| compound | symmetry | functional | direct optical absorption coefficient α at λ = 589 nm [per μm] |
|---|---|---|---|
| CaInSbO5 | C2/c | ML-r2SCAN shifted to the HSE06 gap | 0.0 |
| lead scandium plutonium oxide Pb2ScPuO8 | Cmmm | ML-r2SCAN shifted to the HSE06 gap | 0.1 |
| sodium barium copper fluoride NaBaCuF6 | P-1 | ML-r2SCAN shifted to the HSE06 gap | 0.0 |
| Al5Si3N | P63mc | ML-r2SCAN shifted to the HSE06 gap | 22.0 |
| NiBaF4 | P4/nmm | ML-r2SCAN+rVV10 shifted to the HSE06 gap | 0.0 |
| B5H10ErNO8 | P21 | ML-r2SCAN+rVV10 shifted to the HSE06 gap | 0.0 |
| cadmium lead chloride Cd3PbCl8 | R-3m | ML-r2SCAN+U+rVV10 shifted to the HSE06 gap | 0.0 |
| potassium indium fluoride K3InF6 | R-3m | ML-r2SCAN+U shifted to the HSE06 gap | 0.0 |
| RbBaP3O9·3H2O | P-1 | ML-r2SCAN shifted to the HSE06 gap | 0.0 |
| Li6NI2F | I4/m | ML-r2SCAN shifted to the HSE06 gap | 0.0 |
| FrCsK2Ge2O6 | C2/c | ML-r2SCAN shifted to the HSE06 gap | 0.0 |
| zinc cobaltite (ZnCo2O4) | Imma | ML-r2SCAN shifted to the HSE06 gap | 0.0 |
| lead zirconium oxide Pb3Zr2O7 | I4/mmm | ML-r2SCAN shifted to the HSE06 gap | 0.1 |
| lead holmium scandium oxide Pb4Ho3ScO14 | C2/c | ML-r2SCAN shifted to the HSE06 gap + spin-orbit coupling | 0.4 |
| lutetium oxycarbonate (Lu2O2(CO3)) | Cmcm | ML-r2SCAN shifted to the HSE06 gap | 0.0 |
| silver gold magnesium oxide AgAuMg2O4 | I-4 | ML-r2SCAN shifted to the HSE06 gap | 3.1 |
| Li4ScIn3Se7S | C2/c | ML-r2SCAN shifted to the HSE06 gap | 0.0 |
| calcium manganese selenide CaMnSe2 | P-3m1 | ML-r2SCAN+rVV10 shifted to the HSE06 gap | 0.0 |
| C17H11F2Ta3O | P-1 | ML-r2SCAN+rVV10 shifted to the HSE06 gap | 0.0 |
| MgVO(SeO3)2 | P21/c | ML-r2SCAN+U shifted to the HSE06 gap | 0.0 |
| TeSeOF8 | P1 | ML-r2SCAN+U+rVV10 shifted to the HSE06 gap | 0.0 |
| C7H12NO5As | P-1 | ML-r2SCAN+rVV10 shifted to the HSE06 gap | 0.0 |
| N10Cl10Br2O2 | Cc | ML-r2SCAN+rVV10 shifted to the HSE06 gap | 0.2 |
| Rb2TcI2Cl4 | I4/mmm | ML-r2SCAN+rVV10 shifted to the HSE06 gap | 0.0 |